{"compound": "AgLi2PSe4", "space_group": "I-42m", "system": "(102) slab", "method": "ML-r²SCAN+rVV10", "ionization potential [eV]": 5.5}
{"compound": "SrScSiBO6", "space_group": "P21/c", "system": "(001) surface", "method": "ML-r²SCAN", "ionization potential [eV]": 6.2}
{"compound": "CsGaTe2", "space_group": "I4/mcm", "system": "(102) slab", "method": "ML-r²SCAN+rVV10", "ionization potential [eV]": 4.4}
{"compound": "LuWN3", "space_group": "Pbcn", "system": "(001) surface", "method": "ML-r²SCAN+rVV10", "ionization potential [eV]": 6.2}
{"compound": "AgAlS3TeZn2", "space_group": "Pmn2_1", "system": "(110) slab", "method": "ML-r²SCAN+rVV10", "ionization potential [eV]": 5.9}
{"compound": "Ba2RuN4", "space_group": "Pnma", "system": "(100) surface", "method": "ML-r²SCAN+rVV10", "ionization potential [eV]": 3.3}
{"compound": "hocartite (Ag2FeS4Sn)", "system": "(112) slab", "method": "ML-r²SCAN+rVV10", "ionization potential [eV]": 5.6}
{"compound": "Ba5S2Sn2", "space_group": "Cmc2_1", "system": "(100) slab", "method": "ML-r²SCAN+rVV10", "ionization potential [eV]": 2.6}
{"compound": "K3Sb2Te4", "space_group": "P21/c", "system": "(001) surface", "method": "ML-r²SCAN", "ionization potential [eV]": 4.3}
{"compound": "Al2BeO4", "space_group": "Fd-3m", "system": "(111) slab", "method": "ML-r²SCAN", "ionization potential [eV]": 5.5}
{"compound": "Ga6O13Sr4", "space_group": "I-43m", "system": "(110) slab", "method": "ML-r²SCAN", "ionization potential [eV]": 4.7}
{"compound": "As6N12Rb3Sc", "space_group": "P-3", "system": "(0001) slab", "method": "ML-r²SCAN", "ionization potential [eV]": 3.7}
{"compound": "Lu2Ti2O7", "space_group": "C2/c", "system": "(221) surface", "method": "ML-r²SCAN", "ionization potential [eV]": 6.7}
{"compound": "AgBaP3Si2", "space_group": "R32", "system": "(10-11) slab", "method": "ML-r²SCAN", "ionization potential [eV]": 4.2}
{"compound": "AlCuHg2S4", "space_group": "I-42m", "system": "(001) slab", "method": "ML-r²SCAN", "ionization potential [eV]": 5.1}
{"compound": "As4HgMgSi2", "space_group": "I-4", "system": "(100) slab", "method": "ML-r²SCAN+rVV10", "ionization potential [eV]": 5.2}
{"compound": "Ag3TaTe4", "space_group": "Pm", "system": "(001) surface", "method": "ML-r²SCAN+rVV10", "ionization potential [eV]": 5.0}
{"compound": "FeO4V", "space_group": "P2_1/c", "system": "(11-1) slab", "method": "ML-r²SCAN+U", "ionization potential [eV]": 7.8}
{"compound": "Ca2O6SrTe", "space_group": "R-3", "system": "(10-11) slab", "method": "ML-r²SCAN", "ionization potential [eV]": 4.2}
{"compound": "SnTl2O4", "space_group": "Imma", "system": "(110) surface", "method": "ML-r²SCAN+rVV10", "ionization potential [eV]": 5.5}
{"compound": "Nd4O7Pd", "space_group": "P-1", "system": "(001) slab", "method": "ML-r²SCAN", "remark": "4f levels left out", "ionization potential [eV]": 5.1}
{"compound": "AuRhS2", "space_group": "P6_3/mmc", "system": "(10-12) slab", "method": "ML-r²SCAN+rVV10", "ionization potential [eV]": 5.5}
{"compound": "Cs4Ga2S5", "space_group": "P-1", "system": "(10-1) slab", "method": "ML-r²SCAN+rVV10", "ionization potential [eV]": 3.8}
{"compound": "BeCsNbSe4", "space_group": "I-4", "system": "(100) slab", "method": "ML-r²SCAN", "ionization potential [eV]": 5.9}
{"compound": "Ba3SbP", "space_group": "P63/mmc", "system": "(10-14) surface", "method": "ML-r²SCAN+rVV10", "ionization potential [eV]": 2.6}
{"compound": "Gd2Mo3O12", "space_group": "Pbcn", "system": "(110) slab", "method": "ML-r²SCAN", "ionization potential [eV]": 7.9}
{"compound": "C12H30N2O14", "space_group": "P4_1", "system": "(110) slab", "method": "ML-r²SCAN+rVV10", "ionization potential [eV]": 6.1}
{"compound": "PrAl3Br12", "space_group": "P3121", "system": "(10-11) surface", "method": "ML-r²SCAN+rVV10", "remark": "4f levels left out", "ionization potential [eV]": 7.2}
{"compound": "Cd2Mg6S7Se", "space_group": "P-4m2", "system": "(100) slab", "method": "ML-r²SCAN+rVV10", "ionization potential [eV]": 6.3}
{"compound": "CsNa3CdH6", "space_group": "P21/c", "system": "(001) surface", "method": "ML-r²SCAN", "ionization potential [eV]": 4.0}
{"compound": "Ga2Mg2Na6O12PbTe", "space_group": "C2", "system": "(10-2) slab", "method": "ML-r²SCAN", "ionization potential [eV]": 4.5}
{"compound": "GeMgNa2Se4", "space_group": "I-42m", "system": "(001) slab", "method": "ML-r²SCAN", "ionization potential [eV]": 4.7}